Rough figures, taken from calculations and perturbed at random.

The short answer is that the approximate DFT-r2SCAN energy of segregation to the interface from within AlAs for magnesium substituted for aluminum or gallium at the interface between AlAs and the GaAs(001) substrate (1.56×10¹⁴ per cm²) is -0.06 eV.
We report the approximate DFT-HSE06 energy of segregation to the interface from within Al0.5Ga0.5As for silicon substituted for aluminum or gallium at the interface between Al0.5Ga0.5As and the GaAs(001) substrate (1.56×10¹⁴ per cm²) as 0.00 eV.
For P_N at the In0.25Ga0.75N/GaN(0001) interface (2.85×10¹⁴ per cm²), approximate DFT-r2SCAN gives the energy of segregation to the interface from within In0.25Ga0.75N as about -0.09 eV.
Modelling germanium substituted for aluminum or gallium at the interface between Al0.25Ga0.75As and the GaAs(001) substrate (0.78×10¹⁴ per cm²) with approximate DFT-r2SCAN, one finds that the energy of segregation to the interface from within GaAs is about -0.01 eV.
The approximate DFT-HSE06 data give the segregation energy relative to bulk silicon for the Ge/Si(110) heterojunction with Cl incorporated interstitially at the interface (1.59×10¹⁴ per cm²) (remark: another sort of site lies lower) as about -0.13 eV.
Within approximate DFT-HSE06, the energy of segregation to the interface from within Si0.5Ge0.5 for Sn incorporated on Ge or Si sites at the boundary between the Si0.5Ge0.5 layer and the underlying Si(111) (1.95×10¹⁴ per cm²) (remark: the alloy is an ordered stand-in) comes to about -0.09 eV.
Going by approximate DFT-r2SCAN, the segregation energy relative to bulk silicon for the copper interstitial defect at the interface formed by Si0.5Ge0.5 on the (111) face of silicon (0.65×10¹⁴ per cm²) (remark: another sort of site lies lower; the alloy is an ordered stand-in) should be 0.0 eV.
Approximate DFT-r2SCAN predicts the energy of segregation to the interface from within GaN for scandium substituted for aluminum or gallium at the interface between AlN and the GaN(0001) substrate (2.85×10¹⁴ per cm²) to be -0.11 eV.
Method: approximate DFT-r2SCAN; property: energy of segregation to the interface from within In0.5Ga0.5P; structure: Cd replacing Al, Ga or In at the interface of In0.5Al0.5P grown on (001) In0.5Ga0.5P (0.78×10¹⁴ per cm²); value: 0.02 eV.
What does approximate DFT-r2SCAN give for the energy of segregation to the interface from within Si0.5Ge0.5 of the bromine interstitial defect at the interface formed by Si0.5Ge0.5 on the (110) face of silicon (0.6×10¹⁴ per cm²) (remark: another sort of site lies lower; the alloy is an ordered stand-in)? 0.0 eV.
The approximate DFT-HSE06 segregation energy relative to bulk silicon for Na as an interstitial at the interface of Si0.5Ge0.5 on Si(111) (1.95×10¹⁴ per cm²) (remark: the alloy is an ordered stand-in) is -0.2 eV.
For Te in place of As at the interface of In0.25Ga0.75As on GaAs(001) (1.56×10¹⁴ per cm²), the energy of segregation to the interface from within GaAs at the approximate DFT-HSE06 level of theory is -0.07 eV.
For GaP on Si(001) with Tl incorporated on Si sites at the interface (1.69×10¹⁴ per cm²), we find the approximate DFT-r2SCAN segregation energy relative to bulk silicon to be about -0.7 eV.
Approximate DFT-r2SCAN puts the segregation energy relative to bulk silicon for the oxygen interstitial defect at the interface formed by Si0.5Ge0.5 on the (001) face of silicon (1.69×10¹⁴ per cm²) (remark: the alloy is an ordered stand-in) at -0.06 eV.
Entry for Fe in place of Al, Ga or In at the interface of In0.5Al0.5P on In0.5Ga0.5P(001) (1.55×10¹⁴ per cm²): approximate DFT-r2SCAN energy of segregation to the interface from within In0.5Al0.5P = about -0.1 eV.
Entry for gallium substituted for aluminum or indium at the interface between In0.5Al0.5As and the InP(001) substrate (1.43×10¹⁴ per cm²): approximate DFT-HSE06 energy of segregation to the interface from within In0.5Al0.5As = -0.02 eV.
The table lists the approximate DFT-HSE06 energy of segregation to the interface from within Si0.5Ge0.5 for As incorporated on Ge or Si sites at the boundary between the Si0.5Ge0.5 layer and the underlying Si(111) (1.95×10¹⁴ per cm²) (remark: the alloy is an ordered stand-in) as -0.09 eV.
The energy of segregation to the interface from within In0.5Ga0.5As obtained with approximate DFT-r2SCAN for Se_As at the In0.5Al0.5As/In0.5Ga0.5As(001) interface (0.72×10¹⁴ per cm²) is about 0.00 eV.
